Estimated by a model fitted to DFT

crystal; space group; case; functional; remark; E(2+/+) - E_VBM [eV]
4H-silicon carbide; No. 186; Ga_Si–N_i complex; ML-estimated HSE06; shallow levels aren't counted; 0.11